Neural-network predictions for possibly hypothetical materials (not simulated directly).

At the ML-r2SCAN level, TiSi8N12 (Pm) (remark: without LO-TO splitting) shows a top zone-centre optical mode of 1095 1/cm.

At the ML-r2SCAN level, crystalline Zr3Tl on amorphous HfO2 with 4.5 O/nm² between them (remark: a learned potential made the glass; this method failed a lab check) shows a metal gate effective work function of 3.61 eV.

According to an ML model of a dielectric-dependent hybrid+SOC, the junction between KTaO3 and Ba0.5Pb0.5Hf0.75Ti0.25O3 on Ba0.5Pb0.5Zr0.5Ge0.5O3(001) (remark: this method failed a lab check) has an E_c(Ba0.5Pb0.5Hf0.75Ti0.25O3) - E_c(KTaO3) of 0.60 eV.

According to ML-r2SCAN+rVV10 with HSE06 band edges, AgMg(110) on ZnAl2O4(001) (spinel structure) has an electron Schottky barrier of 1.72 eV.

At the ML-r2SCAN level, Zr3Ta on an a-ZrO2 substrate (remark: a learned potential made the glass) shows a W_sep (unrelaxed) of 4.17 J/m2.

According to ML-r2SCAN, the cubic Ni3Ga3Al(100) surface (Ia-3d) has a surface energy per unit area of 1.64 J/m2.

According to an ML model of a dielectric-dependent hybrid+SOC, the junction between β-(In0.125Ga0.875)2O3 and β-(Al0.375Ga0.625)2O3 on β-Al0.75In0.5Ga0.75O3(−201) (remark: this method failed a lab check) has an E_c(β-Al0.75Ga1.25O3) - E_c(β-In0.25Ga1.75O3) of 0.52 eV.

According to ML-r2SCAN, B22As3Se4 (P-3m1) has an E_form of -0.22 eV per atom.

At the ML-HSE06+SOC level, the junction between In0.25Al0.6875Ga0.0625N and InGaN (In content 25%) on GaN(0001) (remark: this method failed a lab check) shows an E_c(In0.25Ga0.75N) - E_c(In0.25Al0.6875Ga0.0625N) of -0.71 eV.

At the ML-r2SCAN+rVV10 level, amorphous Sn38In28Mg20Zn14 oxide (remark: a learned potential made the glass) shows a mass per unit volume of 6.09 g/cm^3.

According to ML-r2SCAN, tetragonal HfTi2AlC (P4/mmm) has a B_0 of 158 GPa.

According to ML-HSE06, the N_O defect in orthorhombic zinc gallate (Imma) (remark: further charges may be stable) has a (0/-) CTL above the VBM of 1.52 eV.

According to ML-HSE06, interstitial H in ScNiSb (F-43m) (remark: further charges may be stable) has a (0/-) CTL above the VBM of 0.28 eV.

At the ML-r2SCAN level, SrMg3Ru3 (P63/m) shows an E_form of 0.05 eV per atom.

At the ML-HSE06+SOC level, the junction between CdTe and HgTe on CdTe(001) (remark: this method failed a lab check) shows an E_v(CdTe) - E_v(HgTe) of -0.43 eV.

According to ML-r2SCAN, the (110) surface of Sn2CuAl (Fm-3m) has a r²SCAN adsorption energy of H of 0.01 eV.

At the ML-r2SCAN level, Mg6ScZn10Pd2Au4 (Imm2) shows a ħω_p of 4.90 eV.

According to ML-r2SCAN+rVV10, Y(0001) in contact with CaTiO3(001) (remark: this method failed a lab check) has a work of separation (WoS) of 2.43 J/m2.

According to ML-r2SCAN, the (10-10) surface of TmZnAl (P63/mmc) has a CO adsorption energy (r2SCAN) of -2.12 eV.

According to ML-r2SCAN+U, tetragonal LaNiO3 (P4/mbm) (remark: without LO-TO splitting) has a top zone-centre optical mode of 584 1/cm.

According to ML-HSE06+SOC, the junction between Hg0.5625Cd0.0625Mg0.375Te and CdMgTe (Cd content 31.25%) on CdTe(001) (remark: this method failed a lab check) has an E_v(Hg0.5625Cd0.0625Mg0.375Te) - E_v(Cd0.3125Mg0.6875Te) of 0.49 eV.

According to ML-r2SCAN+rVV10, the (0001) surface of AlGeTe3 (R-3) has a surface energy per unit area of 0.13 J/m2.

According to ML-r2SCAN+rVV10, bilayer Nb2PtSe6 (remark: this method failed a lab check) has an interlayer separation energy of 0.354 J/m2.

At the ML-r2SCAN+rVV10 with HSE06 band edges level, a pyrochlore La2Sn2O7(100)/cubic GaAs(100) stack shows an E_v(La2Sn2O7) - E_v(GaAs) of -3.19 eV.